tetragonal SnAl₄Ru₅(001) in P4/mmm, no. 123 was studied in ML-r2SCAN, where its work function Φ equals 4.38 eV.
The (011) surface of V3CrMn in Cmcm was studied in ML-r²SCAN+rVV10, where its work function Φ equals 3.93 eV.
Within ML-r2SCAN, the (013) surface of GaIn2 in Pnma is found to have a work function Φ of 4.01 eV.
The (1-11) surface of Ti4Al18Fe6Co in P1 was studied in ML-r2SCAN, where its work function Φ equals 4.37 eV.
The (101) surface of GeZn in P4/mmm was studied in ML-r²SCAN+rVV10, where its work function Φ equals 4.52 eV.
monoclinic Cu₉Mn₁₀(113̄) in C2/m, no. 12 was studied in ML-r2SCAN, where its work function Φ equals 4.46 eV.
hexagonal Ag₄Ti₅(112̄2) in P6₃/mcm, no. 193 was studied in ML-r2SCAN, where its work function Φ equals 3.95 eV.
Within ML-r2SCAN, the (101) surface of NbTc6O11 in Cm is found to have a work function Φ of 4.80 eV.
trigonal In₂Cr₂C(011̄3) in P3̄m1, no. 164 was studied in ML-r2SCAN, where its work function Φ equals 4.21 eV.
The (012) surface of La14Si11N6 in Pmmn was studied in ML-r²SCAN+rVV10, where its work function Φ equals 2.84 eV.
Within ML-r2SCAN, hexagonal RuBaGe(101̄2) in P6₃/mmc, no. 194 is found to have a work function Φ of 2.84 eV.
The (11-20) surface of Mg2Zn3As in P-3m1 was studied in ML-r2SCAN, where its work function Φ equals 3.94 eV.
Within ML-r2SCAN, the (11-20) surface of TiNb2Mo3 in P-3m1 is found to have a work function Φ of 4.54 eV.
Within ML-r2SCAN, hexagonal SnMn₃(112̄0) in P6₃/mmc, no. 194 is found to have a work function Φ of 4.05 eV.
Within ML-r2SCAN, tetragonal ScBaGe(001) in P4/nmm, no. 129 is found to have a work function Φ of 2.09 eV.
The (041) surface of Gd2CuIr2Pd in Cmmm was studied in ML-r2SCAN, where its work function Φ equals 3.59 eV.
Within ML-r²SCAN+rVV10, orthorhombic Ir₂BiO₇(100) in Pbcn, no. 60 is found to have a work function Φ of 6.12 eV.
Within ML-r2SCAN, tetragonal Zn₄Pt₂Zr(100) in P4₂/mnm, no. 136 is found to have a work function Φ of 3.84 eV.
Within ML-r2SCAN, trigonal Cu₂GaAl₅TiCa(0001) in P3̄m1, no. 164 is found to have a work function Φ of 2.68 eV.
cubic ordered Hf₀.₅Zr₀.₅Fe(210) in Fm3̄m, no. 225 was studied in ML-r2SCAN, where its work function Φ equals 3.63 eV.
Within ML-r2SCAN, the (001) surface of Zn3Cd2Ag2Te11 in Cmmm is found to have a work function Φ of 5.31 eV.
tetragonal Ga₄SrAs₄Se(101) in I4/mmm, no. 139 was studied in ML-r2SCAN, where its work function Φ equals 4.57 eV.
cubic In₇Pd₃(310) in Im3̄m, no. 229 was studied in ML-r2SCAN, where its work function Φ equals 4.13 eV.
orthorhombic Pt₃Ni₂La(111) in Cmcm, no. 63 was studied in ML-r2SCAN, where its work function Φ equals 3.97 eV.